compound & space group & functional & hole effective mass m$_h$* in the (001) plane [m₀] \\
\hline
tetragonal AgBiNiF$_6$ & #102 & ML-r²SCAN & 12.2 \\
tetragonal AgCd$_2$AlS$_4$ & #121 & ML-r2SCAN+rVV10 & 1.44 \\
tetragonal SrSbS$_2$F & #129 & ML-r2SCAN+rVV10 & 0.090 \\
tetragonal Rb$_5$As$_3$ & #87 & ML-r2SCAN+rVV10 & 4.4 \\
rhombohedral CdGe(BO$_3$)$_2$ & #148 & ML-r²SCAN & 1.81 \\
tetragonal In$_2$GeS & #122 & ML-r2SCAN+rVV10 & 0.68 \\
tetragonal SrFeO$_4$ & #88 & ML-r²SCAN & 5.1 \\
trigonal CsKHfF$_6$ & #163 & ML-r²SCAN & 26.3 \\
tetragonal BaIn$_2$F$_8$ & #140 & ML-r²SCAN & 6.9 \\
Mn₂SrLaSb₂O₂ & P4mm & ML-r²SCAN & 0.44 \\
tetragonal WBrF & #129 & ML-r2SCAN+rVV10 & 2.25 \\
tetragonal Sc$_7$Ga(AsO$_4$)$_8$ & #121 & ML-r²SCAN & 5.3 \\